Estimates, from a fitted model

For each compound: ML-estimated band gap [eV]; ML-estimated formation enthalpy [eV/atom]
PtHoO3 | 1.25, -2.30
Bi13Se17Br3 | 0.71, -0.36
Ho1.96BaCaAl0.04O5 | 5.07, -3.59
Lu2O7W2 | 0.46, -2.87
Cd0.9Co0.1Te | 1.48, -0.45
Zn3Cr7Sb2S18 | 1.07, -0.80
Zn0.67Ni0.33WO4 | 3.27, -2.03
SmFeTe3 | 0.14, -0.88
Pb0.9Sn0.1S | 0.51, -0.50
Pb2K4Cl2O9 | 4.15, -1.08
monoclinic TlBi5S6.4O1.6 [C2/m, monoclinic] | 0.90, -0.54
In2FeS3.69Se0.31 | 1.35, -0.69
La0.8Nd0.2InO3 | 4.04, -2.85
Na0.4Li1.6P2S6 | 2.74, -0.72
SnCuSe0.02S3.98Ir | 0.98, -0.54
TaNdSeN2 | 1.20, -1.58
Ga3TbCd4O10 | 3.06, -2.04
CuSbPbS2.1Se0.9 | 1.09, -0.37
Fe4Sb4Te3Pt6S17 | 0.80, -0.43
Ca0.4Ba0.6PtO3 | 1.65, -1.77
ScKCs2I6 | 2.99, -1.66
FeK2S2 | 1.73, -1.15
Zn4Hf3Se9.6As0.4 | 1.31, -1.14
Ga3.97Al0.03S3 | 1.98, -0.73